Estimates for ideal, clean interfaces

crystal; theory; work of separation (WoS) [J m-2]
film of tetragonal SnO2(110) on olivine-type Ca2GeO4(101); surrogate r²SCAN+rVV10; 1.37